| Crystal | Symmetry | Functional | Absolute infrared intensity of the most intense band [km/mol] |
|---|---|---|---|
| MgCdCu3As2O11 | P-1 | ML-r2SCAN and HSE06 | 1837 |